Machine-learning estimates, not calculations

{"formula": "polar orthorhombic HfO2", "sg": "Pca2_1", "case": "manganese interstitial paired with zirconium incorporated on the hafnium sublattice", "xc": "ML-DFT-HSE06", "Eb (isolated defects minus complex) for Zr_Hf[0] + Mn_i[+2] -> (Zr_Hf–Mn_i)[+2] [eV]": 0.04}
{"formula": "theta-Al2O3", "case": "aluminum-site vacancy paired with niobium incorporated on the aluminum sublattice", "xc": "estimated DFT-HSE06", "Eb (isolated defects minus complex) for Nb_Al[+2] + V_Al[0] -> (Nb_Al–V_Al)[+2] [eV]": 0.4}